Approximate values: calculated results with some random noise added.

The entry for Hf on Al's site next to Mg on Al's site in α-Al2O3 (R-3c) records the approximate HSE association energy for (Hf_{Al}–Mg_{Al})¹⁻ from Hf_{Al}⁰ + Mg_{Al}¹⁻ (positive = bound) as about -0.2 eV.
Going by approximate PBE0, the association energy for (La_{Hf}–Si_{Hf})³⁻ from La_{Hf}¹⁻ + Si_{Hf}²⁻ (positive = bound) for a complex of a Si dopant on a Hf site and a La dopant on a Hf site (SiHf–LaHf) in o-hafnium dioxide (Pca2₁, orthorhombic) (remark: some electrons of La_Hf–Si_Hf(-3) may be the host's own) should be -0.03 eV.
Property: association energy for (Cl_{C}–Ti_{Si})²⁺ from Cl_{C}²⁺ + Ti_{Si}⁰ (positive = bound); system: a complex of a Ti dopant on a Si site and a Cl dopant on a C site (TiSi–ClC) in 4H-silicon carbide; approximate r²SCAN value: about 1.10 eV.
In the case of a complex of the O vacancy and a N dopant on an O site (VO–NO) in theta-aluminium oxide, the association energy for Fermi energy at mid-gap (positive = bound) from approximate HSE is about 1.56 eV.
The entry for a complex of a P dopant on a N site and an In dopant on a Ga site (PN–InGa) in GaN (gallium(III) nitride) records the approximate HSE association energy for Fermi energy at the conduction band edge (positive = bound) as about -0.15 eV.
If approximate HSE is used for a complex of the Te vacancy and an Al dopant on a Zn site (VTe–AlZn) in ZnTe (zinc telluride) (remark: the host may rearrange around Al_Zn–v_Te(-1); Al_Zn–v_Te can rearrange into a lower defect; v_Te can rearrange into a lower defect), the resulting association energy for Fermi energy at the conduction band edge (positive = bound) is about 2.16 eV.
Approximate HSE puts the association energy for (Sc_{Zr}–Fᵢ)⁰ from Sc_{Zr}⁰ + Fᵢ⁰ (positive = bound) for a complex of an interstitial F atom and a Sc dopant on a Zr site (Fᵢ–Sc_{Zr}) in monoclinic zirconium oxide (P2₁/c, monoclinic) (remark: Sc_Zr–F_i(0) can rearrange into a lower defect; the host may rearrange around Sc_Zr–F_i(0); Sc_Zr–F_i can rearrange into a lower defect; the host may rearrange around F_i(0); F_i can rearrange into a lower defect) at about 0.84 eV.
According to approximate HSE, the association energy for Fermi energy at the conduction band edge (positive = bound) for a complex of an O dopant on a N site and a C dopant on a N site (ON–CN) in c-boron nitride equals about 0.08 eV.
Note that the approximate HSE association energy for Fermi energy at the conduction band edge (positive = bound) for a complex of a Ga dopant on an Al site and a B dopant on an Al site (GaAl–BAl) in AlN (aluminum nitride) is about 0.16 eV.
Approximate HSE predicts the association energy for (La_{Hf}–Mg_{Hf})³⁻ from La_{Hf}¹⁻ + Mg_{Hf}²⁻ (positive = bound) for a complex of a Mg dopant on a Hf site and a La dopant on a Hf site (MgHf–LaHf) in ferroelectric orthorhombic hafnium dioxide to be about 0.3 eV.
